ML-r2SCAN predicts that Fe0.51Nb0.28Si0.21 glass (remark: a learned potential made the glass) has a density ρ of 7.34 g cm⁻³.

ML-r2SCAN+U and HSE06 predicts that FeNpO4 [P21/c] has an electronic contribution to the dielectric constant of 5.44.

ML-r2SCAN+rVV10 with HSE06 band edges predicts that the Imm2 SrSi6N8(010)/Fm-3m MgO(100) heterointerface has a hole barrier from SrSi6N8 into MgO of 1.87 eV.

ML-r2SCAN+U gives monoclinic Hf1 Mo1 O6 Sr2 [P2_1/c] a CBM effective mass of 1.14 m0.

ML-r2SCAN+rVV10 predicts that the (211) surface of MgSnBi2 [I-42d] has an E_surf of 0.50 J/m^2.

ML-r2SCAN+rVV10 with HSE06 band edges predicts that the P4mm BaTiO3(110)/I-42m Cu2HgGeS4(110) heterointerface has a hole barrier from BaTiO3 into Cu2HgGeS4 of -2.03 eV.

ML-HSE06 predicts that tetragonal ordered Na0.5K0.5InTe2 [I422] has a predicted bandgap of 1.54 eV.

ML-r2SCAN predicts that triclinic As4 Ca1 Fe4 Nb2 P12 [P1] has a free-carrier plasma frequency of 1.11 eV.

ML-r2SCAN predicts that amorphous Al0.35Si0.31Y0.17Mg0.17O1.57 (remark: a learned potential made the glass) has a predicted electronic gap counting tail states of 4.39 eV.

ML-r2SCAN+rVV10 with HSE06 band edges gives the point defect Li_Ta in M-LiTa3O8 (growth conditions giving the lowest defect formation energy) (remark: further charges may be stable) a defect formation energy E^f for a mid-gap Fermi level of 3.52 eV.

ML-r2SCAN+rVV10 with HSE06 band edges predicts that monolayer antimonene on Ag(100) (remark: this method failed a lab check) has a ΦBn of 0.64 eV.

ML-r2SCAN with hybrid band edges gives a Ca0.6Ru0.4O1.02N0.25/4H-SiC gate stack (remark: a learned potential made the glass; this method failed a lab check) an electron barrier from 4H-SiC into Ca0.6Ru0.4O1.02N0.25 of -0.49 eV.

ML-r2SCAN+rVV10 with HSE06 band edges predicts that Mo(110) on Ta2O5(100) (B-type pentoxide structure) has a ΦBn of 1.03 eV.

ML-r2SCAN gives orthorhombic Sb3 W2 [Pnma] a shear modulus of 71 GPa.

ML-r2SCAN+rVV10 with HSE06 band edges gives As on Si's site in Cu2HgSiTe2Se2 [C2] (remark: further charges may be stable) an E(0/+1) - E_VBM of 0.63 eV.

ML-HSE06 predicts that ScWF6 [R-3] has a predicted bandgap of 3.24 eV.

ML-r2SCAN+U+rVV10 predicts that orthorhombic Cd1 Cu1 F6 Rb2 [Cmmm] has a heat of formation of -2.57 eV/atom.

ML-r2SCAN+rVV10 gives rhombohedral I1 Te2 Tl5 [R3] a CBM effective mass of 0.39 m0.

ML-r2SCAN gives KCdP3O9 [P-6c2] a shear modulus of 25.7 GPa.

ML-r2SCAN gives the (100) surface of Na15Al8Si2C7 [P4/mbm] an E_surf of 0.40 J/m^2.

ML-HSE06 predicts that rhombohedral Cs4 Li2 O5 Sn2 [R32] has a predicted bandgap of 2.94 eV.

ML-r2SCAN predicts that hexagonal Fe2 Ge4 In12 Sc3 [P6_3/mcm] has a free-carrier plasma frequency of 2.63 eV.

ML-r2SCAN+rVV10 predicts that monolayer MoSSe (S side down) supported on Ir(111) has a rigid work of separation of 1.41 J/m^2.

ML-r2SCAN predicts that ZnTe(110) with a Ti2N overlayer has a γ_int of 1.12 J/m^2.

ML-r2SCAN gives the (11-21) face of hexagonal Sb1 Si2 V6 [P-6] an Ead of O using r²SCAN of -2.89 eV.

ML-r2SCAN+rVV10 gives Fm-3m MgS(100) covered by I4/mmm MoSi2(001), coincidence cell 2 (remark: this method failed a lab check) an ideal work of separation of 0.65 J/m^2.

ML-r2SCAN+rVV10 predicts that CoAl(110) on a SiO2(111) (α-cristobalite structure) substrate (remark: this method failed a lab check) has an ideal work of separation of 0.75 J/m^2.

ML-r2SCAN gives monoclinic Cl34 La12 O1 [Pm] a heat of formation of -2.80 eV/atom.

ML-r2SCAN+rVV10 with HSE06 band edges gives the I-42d CuPN2(100)/Fd-3m Ge(100) heterointerface a hole barrier from CuPN2 into Ge of -1.24 eV.

ML-r2SCAN with HSE06 band edges predicts that the point defect Cl_O in orthorhombic Bi2 O9 Sr1 Ta2 [Cmc2_1] (growth conditions giving the lowest defect formation energy) (remark: further charges may be stable) has a defect formation energy E^f for a mid-gap Fermi level of 1.26 eV.

ML-r2SCAN+rVV10 gives amorphous Sn60Hf40 oxide (remark: a learned potential made the glass) a Young's modulus (Y) of 136 GPa.

ML-r2SCAN, quasi-harmonic to first order gives trigonal Al3 Fe2 Hf2 Ni2 V5 [P-31m] a r2SCAN-calculated average linear thermal expansivity at T = 300 K of 8.5 ×10⁻⁶ K⁻¹.